ML estimates for known or invented materials:

a-IGZO (In:Zn:Ga = 71:19:10) by ML-r2SCAN meta-GGA (remark: a learned potential made the glass) => static relative permittivity 15